Crystal & Theory & Remark & Young's modulus E [GPa] \\
\hline
melt-quenched amorphous Mg$_{69}$As$_{24}$Sn$_{7}$ & ML-r2SCAN+rVV10 & a learned potential made the glass & 52 \\
glassy Bi$_{0.62}$Si$_{0.38}$O$_{0.35}$N$_{0.89}$ & ML-r2SCAN+rVV10 & a learned potential made the glass & 75 \\
amorphous Si43Al31B26 oxide & ML-r2SCAN+rVV10 & a learned potential made the glass & 64 \\
melt-quenched amorphous Ni$_{56}$Zr$_{35}$Cu$_{9}$ & ML-DFT-r2SCAN & a learned potential made the glass; the modulus is about 15% above a fully relaxed glass's & 100 \\
glassy Se$_{54}$In$_{30}$W$_{16}$ & ML-r2SCAN+rVV10 & a learned potential made the glass & 37 \\
glassy Te$_{57}$Se$_{24}$Ge$_{16}$Sb$_{3}$ & ML-r2SCAN+rVV10 & a learned potential made the glass & 18 \\
glassy Zr$_{0.85}$Al$_{0.15}$O$_{1.13}$N$_{0.53}$ & ML-r2SCAN+rVV10 & a learned potential made the glass & 150 \\
amorphous In50K50 oxide & ML-r2SCAN+rVV10 & a learned potential made the glass & 49 \\
glassy HfO$_{2}$-Ta$_{2}$O$_{5}$-Y$_{2}$O$_{3}$-Al$_{2}$O$_{3}$ (molar ratio 56.1:25.2:9.4:9.4) & ML-r2SCAN+rVV10 & a learned potential made the glass & 123 \\
melt-quenched amorphous Ta$_{76}$Zr$_{24}$ & ML-DFT-r2SCAN & a learned potential made the glass; the modulus is about 15% above a fully relaxed glass's & 108 \\
glassy In$_{2}$O$_{3}$-HfO$_{2}$-SnO$_{2}$ (molar ratio 56.2:25:18.8) & ML-r2SCAN+rVV10 & a learned potential made the glass & 115 \\
glassy Sb$_{49}$Te$_{45}$As$_{6}$ & ML-r2SCAN+rVV10 & a learned potential made the glass & 23 \\
glassy Ge$_{54}$Se$_{28}$Si$_{18}$ & ML-r2SCAN+rVV10 & a learned potential made the glass & 61 \\
glassy Si$_{0.18}$B$_{0.54}$H$_{0.28}$ (density 1.886 g/cm³) & ML-r2SCAN+rVV10 & a learned potential made the glass & 108 \\
amorphous Se56Mg28Si16 oxide & ML-r2SCAN+rVV10 & a learned potential made the glass & 50 \\
melt-quenched amorphous Fe$_{87}$B$_{9}$W$_{4}$ & ML-DFT-r2SCAN & a learned potential made the glass; the modulus is about 15% above a fully relaxed glass's & 156 \\
glassy Te$_{46}$Sb$_{39}$Ge$_{15}$ & ML-r2SCAN+rVV10 & a learned potential made the glass & 24 \\
glassy SiO$_{2}$-Ta$_{2}$O$_{5}$-Y$_{2}$O$_{3}$ (molar ratio 64.9:21.6:13.5) & ML-r2SCAN+rVV10 & a learned potential made the glass & 77 \\
glassy HfO$_{2}$-Y$_{2}$O$_{3}$-ZrO$_{2}$ (molar ratio 88:4.7:7.3) & ML-r2SCAN+rVV10 & a learned potential made the glass & 147 \\
glassy Se$_{88}$H$_{12}$ (density 2.129 g/cm³) & ML-r2SCAN+rVV10 & a learned potential made the glass & 17 \\
amorphous Si55Zn36Ge9 oxide & ML-r2SCAN+rVV10 & a learned potential made the glass & 65 \\
amorphous Zn44In22Ga21Si13 oxide & ML-r2SCAN+rVV10 & a learned potential made the glass & 95 \\
amorphous Sr35Y29Ta25Si11 oxide & ML-r2SCAN+rVV10 & a learned potential made the glass & 78 \\
glassy C$_{83}$Mo$_{17}$ (density 1.898 g/cm³) & ML-r2SCAN+rVV10 & a learned potential made the glass & 187 \\
amorphous La52Al40Y8 oxynitride with 54% N & ML-r2SCAN+rVV10 & a learned potential made the glass & 95 \\
glassy Y$_{45}$S$_{33}$Te$_{22}$ & ML-r2SCAN+rVV10 & a learned potential made the glass & 55 \\
glassy Ge$_{0.71}$La$_{0.22}$Mg$_{0.07}$O$_{0.82}$N$_{0.67}$ & ML-r2SCAN+rVV10 & a learned potential made the glass & 96 \\
glassy Hf$_{0.73}$Ge$_{0.27}$O$_{1.31}$N$_{0.46}$ & ML-r2SCAN+rVV10 & a learned potential made the glass & 139 \\
amorphous H46P22Si32 at 2.104 g/cm³ & ML-r2SCAN+rVV10 & a learned potential made the glass & 63 \\
melt-quenched amorphous Nb$_{83}$Ta$_{12}$Ga$_{5}$ & ML-DFT-r2SCAN & a learned potential made the glass; the modulus is about 15% above a fully relaxed glass's & 105 \\
melt-quenched amorphous Fe$_{79}$B$_{12}$Zn$_{9}$ & ML-DFT-r2SCAN & a learned potential made the glass; the modulus is about 15% above a fully relaxed glass's & 145 \\
amorphous Al73Fe27 oxide & ML-r2SCAN+rVV10 & a learned potential made the glass & 145 \\